Machine-learning estimates, not calculations

Calculations on the nitrogen–calcium complex (N_As–Ca_Ga) in zinc-blende GaAs with estimated HSE06 yield a binding energy (positive if they attract) (Ca_Ga(-1) + N_As(0) → Ca_Ga–N_As(-1)) of 0.89 eV. Calculations on W on Ga's site next to a vacancy of P in zinc-blende GaP (F-43m) with ML-estimated HSE06 yield a binding energy (positive if they attract) (Fermi level at mid-gap) of 1.62 eV. With ML-HSE06, we obtain for the chlorine–arsenic complex (Cl_Si–As_C) in 4H-SiC a binding energy (positive if they attract) (As_C(+1) + Cl_Si(+2) → As_C–Cl_Si(+3)) of -0.4 eV. With estimated HSE06, we obtain for the oxygen–lanthanum complex (O_i–La_Ga) in wurtzite GaN (No. 186) a binding energy (positive if they attract) (La_Ga(0) + O_i(0) → La_Ga–O_i(0)) of 0.48 eV. Calculations on C on La's site next to F on O's site in hexagonal La2O3 (P-3m1) with ML-predicted HSE06 yield a binding energy (positive if they attract) (C_La(+1) + F_O(+1) → C_La–F_O(+2)) of 0.45 eV. With ML-predicted HSE06, we obtain for the iron–fluorine complex (Fe_Cd–F_Te) in zinc-blende CdTe a binding energy (positive if they attract) (F_Te(+1) + Fe_Cd(0) → F_Te–Fe_Cd(+1)) of 0.27 eV. With surrogate HSE06, we obtain for the nitrogen–silicon complex (N_i–Si_Ge) in diamond-cubic Ge a binding energy (positive if they attract) (Fermi level at mid-gap) of 0.49 eV. With surrogate HSE06, we obtain for the lithium–iron complex (Li_Zn–Fe_Ga) in ZnGaInO4 (No. 10) (an ordered alloy) a binding energy (positive if they attract) (Fermi level at mid-gap) of 0.04 eV. With ML-estimated HSE06, we obtain for the titanium–beryllium complex (Ti_Si–Be_Si) in beta-Si3N4 (No. 176) a binding energy (positive if they attract) (between neutral defects) of 0.4 eV. Calculations on La on In's site next to a vacancy of P in zinc-blende InP (F-43m) with ML-predicted HSE06 yield a binding energy (positive if they attract) (La_In(0) + v_P(-1) → La_In–v_P(-1)) of 0.51 eV. With estimated HSE06, we obtain for the lanthanum–germanium complex (La_Hf–Ge_Hf) in zircon-type HfSiO4 a binding energy (positive if they attract) (between neutral defects) of 0.56 eV. Calculations on the chromium–gallium complex (Cr_i–Ga_Zr) in monoclinic ZrO2 (No. 14) with estimated HSE06 yield a binding energy (positive if they attract) (Ga_Zr(0) + Cr_i(+3) → Ga_Zr–Cr_i(+3)) of 1 eV. With ML-estimated HSE06, we obtain for Al on Si's site next to Ca on Si's site in Si2N2O (Cmc21) a binding energy (positive if they attract) (Al_Si(0) + Ca_Si(+1) → Al_Si–Ca_Si(+1)) of 1.07 eV. With ML-predicted HSE06, we obtain for the aluminum–silver complex (Al_Ti–Ag_Ti) in anatase (TiO2) a binding energy (positive if they attract) (Ag_Ti(+1) + Al_Ti(-1) → Ag_Ti–Al_Ti(0)) of 0.7 eV. With ML-estimated HSE06, we obtain for the beryllium–tin complex (Be_i–Sn_B) in h-BN a binding energy (positive if they attract) (Fermi level at mid-gap) of 2.45 eV. Calculations on the iron–chlorine complex (Fe_i–Cl_i) in w-AlN with surrogate HSE06 yield a binding energy (positive if they attract) (Fermi level at the valence band's top) of -0.99 eV.